Machine-learning estimates, not calculations

Crystal  Method  Remark  Work of separation [J/m²]
FeSi-structured RhSi(001)/Ir(001) interface  ML-r2SCAN+rVV10  this method has passed no lab check, and failed one on pairs that react  4.2
ScVO4(101) on BaZrO3(100)  ML-r2SCAN+rVV10  -  1.3
Ta2C(0001) on Hf5Si3(0001)  ML-r2SCAN+rVV10  -  4.8
LiPd(0001) on ScB2(11-20)  ML-r2SCAN+rVV10  -  3.5